A fitted model's guesses for real and hypothetical materials (not calculations):

Ag3 Cu2 in P-3m1 was studied in ML-r²SCAN, where its size of the spin polarisation at Fermi level equals 3.7 %.
Ga3 Ir1 Sc2 in P63/mmc was studied in ML-r²SCAN, where its size of the spin polarisation at Fermi level equals 9.0 %.
Within ML-r²SCAN, Co1 Fe2 Mo2 Ni1 Si1 in Pmmm is found to have a size of the spin polarisation at Fermi level of 3.0 %.
Within ML-r²SCAN, MnNi2PbSb2 in I-42d is found to have a size of the spin polarisation at Fermi level of 19.6 %.
Within ML-r²SCAN, Co1 Cr1 Mg2 Mo3 N8 in P21/m is found to have a size of the spin polarisation at Fermi level of 0.6 %.
Bi2 Ni2 Se5 in P2/m was studied in ML-r2SCAN+rVV10, where its size of the spin polarisation at Fermi level equals 0.5 %.
Ag1 O19 Ti2 V8 in P2/m was studied in ML-r2SCAN+U+rVV10, where its size of the spin polarisation at Fermi level equals 99.0 %.
Hf2ZrTaV2C4 in Imm2 was studied in ML-r²SCAN, where its size of the spin polarisation at Fermi level equals 0.5 %.